Neural-network predictions (not calculations).

When CaSb3TeP3O15 (P42/n) is calculated with ML-r2SCAN meta-GGA, the electron band mass is 1.3 mₑ.
When 4H-SiC covered by amorphous Hf0.7La0.3O1.59N0.18 is calculated with ML-r2SCAN with hybrid band edges (remark: a learned potential made the glass; this method failed a lab check), the Ec(Hf0.7La0.3O1.59N0.18) - Ec(4H-SiC) is 0.5 eV.
We ran ML-r2SCAN meta-GGA on cobalt dissolved at low concentration in hexagonal Ti (No. 194) and found that its solution energy relative to the elemental solute is 0.6 eV.
When monoclinic La4CuTe8Mo4As (No. 10) is calculated with ML-r2SCAN+rVV10, the plasma frequency ωp is 1.3 eV.
We ran ML-r2SCAN+rVV10 with HSE06 band edges on anti-Ruddlesden–Popper Ca4Bi2O (001) contacted by orthorhombic NiGe (001) (remark: this method failed a lab check) and found that its n-SBH is 0.8 eV.
We ran ML-r2SCAN+rVV10 on a neutral Pd monovacancy (VPd) in trigonal palladium telluride PdTe5 (No. 164) (Pd-rich) and found that its defect formation enthalpy ΔHf is 1.9 eV.
When rhodium dissolved at low concentration in cubic Al (No. 229) is calculated with ML-r2SCAN meta-GGA, the solution energy relative to the elemental solute is -2.3 eV.
When amorphous Al–B–O (36 at.% Al, 4 at.% B and 60 at.% O) is calculated with ML-r2SCAN+rVV10 (remark: a learned potential made the glass), the formation energy is -3.1 eV/atom.
We ran ML-r2SCAN meta-GGA on amorphous Ti54B25Al10Mo11 (remark: a learned potential made the glass; the modulus is about 15% above a fully relaxed glass's) and found that its Young's modulus (Y) is 156 GPa.
When Fm-3m VH2(111) on Pnma Sr3SiO(010) is calculated with ML-r2SCAN+rVV10 with HSE06 band edges (remark: this method failed a lab check), the n-SBH is 0.9 eV.
When tetragonal Y2SiAs3 (No. 115) is calculated with ML-DFT (PBEsol), the estimated bandgap energy is 0.0 eV.
When BaTl2HgP2F12 (P21/c) is calculated with ML-r2SCAN+rVV10, the electron band mass is 1.1 mₑ.
We ran ML-r2SCAN with HSE06's shift on amorphous Si–Y–O–N (31.6 at.% Si, 7.9 at.% Y, 31.5 at.% O and 29 at.% N) (remark: a learned potential made the glass; this method failed a lab check) and found that its estimated optical band gap Eg from the Tauc plot is 4.8 eV.
When triclinic Hf7Ta2As2IrO24 (No. 1) is calculated with ML-r2SCAN+U, the electron band mass is 13 mₑ.
When Sm2Au2Cu (P4/mbm) is calculated with ML-r2SCAN+rVV10, the elastic shear modulus is 22 GPa.
When the orthorhombic lithium niobium oxide Li3NbO4 (110) surface (No. 31) is calculated with ML-DFT (PBEsol), the surface formation energy is 0.5 J/m^2.